Surrogate-model predictions

Calculations on tungsten diffusing interstitially in cuprite cuprous oxide (space group Pn-3m) (q = +2) with ML-estimated DFT-HSE06 yield a migration barrier of 1.15 eV.

With surrogate DFT-r2SCAN, we obtain for S migration by the interstitial mechanism in GeO2 (space group P42/mnm) (rutile, charge -2) a migration barrier of 0.62 eV.

With ML-predicted DFT-r2SCAN, we obtain for diffusion of the Mn_Ti-V_Ti complex in anatase titanium dioxide (space group I41/amd) (q = -1) a migration barrier of 2.49 eV.

With estimated DFT-r2SCAN, we obtain for diffusion of the La_Mg-V_Mg complex in MgO (magnesium oxide) (q = -1) a migration barrier of 3.11 eV.

Calculations on diffusion of the F_Al-V_Al complex in Al (aluminum) with ML-estimated DFT-r2SCAN yield a migration barrier of 0.91 eV.

With estimated DFT-r2SCAN, we obtain for diffusion of the C_Ge-V_Ge complex in Ge (germanium) (q = +1) a migration barrier of 2.26 eV.

With ML-predicted DFT-r2SCAN, we obtain for diffusion of the F_As-V_As complex in ordered zinc-blende In0.5Ga0.5As (space group P-4m2) (q = +1) a migration barrier of 2.29 eV.

With surrogate DFT-HSE06, we obtain for vacancy-mediated vanadium diffusion on the silicon sublattice in 3C-silicon carbide (space group F-43m) (q = +2) a migration barrier of 6.13 eV.

Calculations on Mn migration by the interstitial mechanism in SnO (space group P4/nmm) (tetragonal, charge 0) with ML-DFT-r2SCAN yield a migration barrier of 0.62 eV.

With ML-estimated DFT-r2SCAN, we obtain for diffusion of the As_Ga-V_Ga complex in β-gallium oxide (space group C2/m) (q = -1) a migration barrier of 3.22 eV.

Calculations on diffusion of the Te_O-V_O complex in zircon-type ZrSiO4 (space group I41/amd) (q = +2) with ML-estimated DFT-r2SCAN yield a migration barrier of 3.49 eV.

With ML-predicted DFT-r2SCAN, we obtain for O migration by the interstitial mechanism in MoS2 (space group P63/mmc) (bulk 2H, charge 0) a migration barrier of 1.42 eV.

With ML-DFT-r2SCAN, we obtain for tantalum diffusing interstitially in garnet YAG (space group Ia-3d) (q = +3) a migration barrier of 1.5 eV.

With estimated DFT-HSE06, we obtain for Cd migration by the vacancy mechanism in Al2O3 (space group C2/m) (θ-phase, on Al's site, paired with a vacancy of Al, charge -4) a migration barrier of 2.43 eV.

Calculations on Re migration by the vacancy mechanism in GaP (space group F-43m) (zinc-blende, on Ga's site, paired with a vacancy of Ga, charge -1) with ML-estimated DFT-HSE06 yield a migration barrier of 2.53 eV.

Calculations on tungsten diffusing interstitially in rhombohedral yttrium oxyfluoride (space group R-3m) (q = +4) with surrogate DFT-r2SCAN yield a migration barrier of 1.89 eV.

With ML-estimated DFT-r2SCAN, we obtain for diffusion of the Cl_Mo-V_Mo complex in Mo (molybdenum) a migration barrier of 1.43 eV.

Calculations on diffusion of the Hf_Ir-V_Ir complex in Ir (iridium) with estimated DFT-r2SCAN yield a migration barrier of 2.55 eV.

Calculations on platinum diffusing interstitially in bixbyite yttrium oxide (space group Ia-3) (q = +1) with surrogate DFT-HSE06 yield a migration barrier of 1.19 eV.

Calculations on silver diffusing interstitially in monoclinic hafnium oxide (space group P21/c) (q = 0) with ML-predicted DFT-HSE06 yield a migration barrier of 2.1 eV.

With ML-predicted DFT-r2SCAN, we obtain for Ti migration by the interstitial mechanism in CdTe (space group F-43m) (zinc-blende, charge +1) a migration barrier of 1.03 eV.

Calculations on molybdenum diffusing interstitially in wurtzite beryllium oxide (space group P63mc) (q = 0) with ML-predicted DFT-HSE06 yield a migration barrier of 1.86 eV.

Calculations on germanium diffusing interstitially in bulk 2H-tungsten diselenide (space group P63/mmc) (q = -2) with ML-estimated DFT-HSE06 yield a migration barrier of 1.27 eV.

With surrogate DFT-HSE06, we obtain for Pt migration by the interstitial mechanism in La2O3 (space group P-3m1) (hexagonal, charge +1) a migration barrier of 1.18 eV.

Calculations on Cr migration by the interstitial mechanism in BN (space group P63/mmc) (hexagonal, charge +2) with surrogate DFT-r2SCAN yield a migration barrier of 0.43 eV.

Calculations on diffusion of the S_F-V_F complex in orthorhombic yttrium fluoride (space group Pnma) (q = 0) with ML-estimated DFT-r2SCAN yield a migration barrier of 1.16 eV.

Calculations on vacancy-mediated bromine diffusion on the arsenic sublattice in zinc-blende GaAs (charge state +1) with estimated DFT-r2SCAN yield a migration barrier of 2.67 eV.

Calculations on diffusion of the La_Al-V_Al complex in AlAs (aluminum arsenide) (q = -3) with ML-DFT-HSE06 yield a migration barrier of 2.38 eV.

Calculations on tungsten diffusing interstitially in bixbyite indium oxide (space group Ia-3) (q = +4) with surrogate DFT-r2SCAN yield a migration barrier of 1.74 eV.

With ML-estimated DFT-r2SCAN, we obtain for diffusion of the In_Nb-V_Nb complex in Nb (niobium) a migration barrier of 1.06 eV.

With ML-DFT-HSE06, we obtain for Ni migration by the interstitial mechanism in C (space group Fd-3m) (diamond-cubic, charge +1) a migration barrier of 0.97 eV.

With ML-estimated DFT-HSE06, we obtain for N migration by the interstitial mechanism in InP (space group F-43m) (zinc-blende, charge -1) a migration barrier of 1.54 eV.